Task: estimate the ML-r²SCAN and r²SCAN+rVV10 result for W$_3$Se$_2$S$_4$ in P3m1.
Answer: highest polar LO phonon frequency 441 cm-1